Approximate values from a learned model for possibly hypothetical materials (not simulated directly)

| Crystal | Space group | Functional | Result |
|---|---|---|---|
| TiYMn₂O₆ | No. 12 | ML-r2SCAN+U | net spin moment 0.001 μ_B/atom |
| La₂VN₂ | No. 12 | ML-DFT (r2SCAN) | Im ε_inter at ħω = 1 eV 20.6 |